Output of a DFT surrogate for known or invented materials:

PtPb2S3N2O2 (space group C2, #5)
functional: ML-r2SCAN and r2SCAN+rVV10
static dielectric constant: 25.0

U3O8(OH)2 (space group P-1, #2)
functional: ML-r²SCAN
static dielectric constant: 11.5

strontium metaantimonate (space group P-31m, #162)
functional: ML-r²SCAN
static dielectric constant: 8.7

Na2Ca3Mn3Cu2Si3S16 (space group P-1, #2)
functional: ML-r2SCAN and r2SCAN+rVV10
static dielectric constant: 13.4

gadolinium monophosphide (space group P63/mmc, #194)
functional: ML-r²SCAN
static dielectric constant: 26.1

Bi2CuGaBr6 (space group C2/m)
functional: ML-r²SCAN
static dielectric constant: 19.9

Ba2AcV2CrO10 (space group I4mm, #107)
functional: ML-r2SCAN+U and HSE06
static dielectric constant: 31.3

CsErMgSe3 (space group Cmcm, #63)
functional: ML-r2SCAN and r2SCAN+rVV10
static dielectric constant: 9.9